{"compound": "TlNpO3", "space_group": "Pnma", "method": "ML-r²SCAN", "compression modulus [GPa]": 75}
{"compound": "amorphous Hf0.9Ca0.1O1.9 on top of InSb", "method": "ML-r²SCAN with hybrid band edges", "remark": "a learned potential made the glass; this method failed a lab check", "CBO (Hf0.9Ca0.1O1.9 minus InSb) [eV]": 3.33}
{"compound": "BiNiSc", "space_group": "F-43m, No. 216", "method": "ML-r²SCAN", "remark": "without LO-TO splitting", "top zone-centre optical mode [cm⁻¹]": 217}
{"compound": "Sr2Pb5Sn3", "space_group": "Cmmm", "system": "(021) surface", "method": "ML-r²SCAN", "adsorption energy E_ads of O at the r2SCAN level [eV]": -0.21}
{"compound": "RaTi8InN6", "space_group": "P2/m", "method": "ML-r²SCAN", "bulk resistivity at room temperature [micro-ohm cm]": 57}
{"compound": "RhHg2KCl8", "space_group": "P-1, No. 2", "method": "ML-r²SCAN+rVV10", "effective mass of a hole (m*h) [mₑ]": 4.5}
{"compound": "Ti3Nb2Ni2B6", "space_group": "C2/m", "method": "ML-r²SCAN", "plasma frequency [eV]": 2.83}
{"compound": "Nb3Rh on top of InAlAs2(001)", "method": "ML-r²SCAN", "specific interface energy γi [J/m²]": 0.60}
{"compound": "Rh5Sn12Co3FeY", "space_group": "R-3m, No. 166", "method": "ML-r²SCAN", "compression modulus [GPa]": 113}
{"compound": "Sn2MgCaAs2P2", "space_group": "Cc, No. 9", "method": "ML-r²SCAN", "Tr(κL)/3 of the isotopically pure material at 300 K (BTE, r2SCAN functional) [W/m·K]": 2.30}
{"compound": "YMoGe3", "space_group": "Cmmm", "system": "Ge migration by the vacancy mechanism, path: the easiest", "method": "ML-r²SCAN on a learned potential's paths", "migration energy barrier [eV]": 0.46}
{"compound": "CuCd15C16N32", "space_group": "I4/m", "method": "ML-r²SCAN", "compression modulus [GPa]": 82}
{"compound": "film of CuAl(11-2) on hexagonal Si3N4(10-10)", "method": "ML-r²SCAN+rVV10", "remark": "this method failed a lab check", "ideal work of separation [J/m²]": 2.53}
{"compound": "a-As38Te32Sb30", "method": "ML-r²SCAN+rVV10", "remark": "a learned potential made the glass", "density [g/cm^3]": 5.66}
{"compound": "La4Zn5P", "space_group": "P-1", "method": "ML-r²SCAN", "shear modulus of elasticity [GPa]": 22.3}
{"compound": "ZrCa2GeO6", "space_group": "R-3, No. 148", "method": "ML-r²SCAN", "ion-clamped dielectric constant": 4.02}
{"compound": "U2O3Cl4", "space_group": "C2/m", "system": "(010) surface", "method": "ML-r²SCAN+rVV10", "γ_surf [J/m²]": 0.28}
{"compound": "a-SiO2-La2O3-Al2O3 (molar ratio 66.7:28.7:4.7)", "method": "ML-r²SCAN", "remark": "a learned potential made the glass", "formation energy per atom (ΔEf) [eV atom⁻¹]": -3.33}
{"compound": "Sr3O4", "space_group": "P4_2/mbc, No. 135", "system": "H at an interstitial site", "method": "an ML model of the study of a defect (r²SCAN, against HSE06's band edges)", "remark": "further charges may be stable", "defect formation energy (DFE) with EF at the center of the band gap, under defect-favoring growth conditions [eV]": 0.43}
{"compound": "VBa2O2N2H", "space_group": "Pnma, No. 62", "method": "ML-HSE06", "predicted electronic band gap [eV]": 3.90}
{"compound": "FeCuW2O8", "space_group": "P-1", "method": "ML-HSE06", "formation enthalpy [eV atom⁻¹]": -1.82}
{"compound": "CaCd2P2(10-11)/SrZnO2(001)", "method": "ML-r²SCAN+rVV10 with HSE06 band edges", "valence-band edge of CaCd2P2 above that of SrZnO2 [eV]": 2.49}
{"compound": "Rh4NdB", "space_group": "P6/mmm, No. 191", "system": "(11-22) surface plane", "method": "ML-RPBE", "O adsorption energy (RPBE) [eV]": -0.69}
{"compound": "GaZn3AgS5", "space_group": "P1, No. 1", "system": "B on the Ga site", "method": "an ML model of the study of a defect (r²SCAN, against HSE06's band edges)", "remark": "further charges may be stable", "defect formation energy (DFE) with EF at the center of the band gap, under defect-favoring growth conditions [eV]": 0.56}